Estimates, from a fitted model

Columns: ML-estimated C12 [GPa]; ML-estimated mean atomic volume [Å³]
AlK [Fm-3m] 13.5 35.3
Na2O2Zn 34.1 13.49
Si0.56Al0.24Co6.32W0.88 173 11.42
PrPt8Ti 162 16.61
MnTa 81 14.25
Ni0.04Mg0.96O 95 9.27
CdTa 90 18.91
SeF6 3.35 14.77
SrMg0.2Nb0.8O3 90 12.95
Cl22Cs6Pd3Zn2 9.1 29.3
Cs0.75Na2.25N 10.7 27.0
F2 3.57 15.15
Al3CrGa4O12 148 10.11
Tm0.48Y0.48Te 22.4 28.3
FeH2 69 6.18
Pt0.9Pd0.1 234 14.98
Dy2Zr2O7 105 13.15
Ge2S5Sb2 15.7 23.9
Ca3Nb6O26Si4 69 12.52
Cd4Ge5Ho4 52 21.7
ZrAl5 50 17.31
ZrB8.4Si3.6 101 9.78
Al0.75Ir0.25 126 15.18
CuBe3 54 8.90